Values estimated by a neural network for materials that may not exist (not first-principles results).

Formula; Symmetry; Case; Method; Remark; Result
FeRuO4; Cmmm; (110) surface; ML-r2SCAN; -; surface energy 1.12 J/m²
MnCuAu6; C2/m; -; ML-r2SCAN; -; predicted band gap 0.00 eV
Ca2LaAl5Ni4Ag; P1; -; ML-r2SCAN; -; bulk modulus 80 GPa
AlxGa1−xAs (x = 0.625)–In0.125Al0.6875Ga0.1875Sb heterointerface, pseudomorphic on GaSb(001); -; -; ML-HSE06 + spin-orbit coupling; this method failed a lab check; hole barrier from the first layer into the second -0.37 eV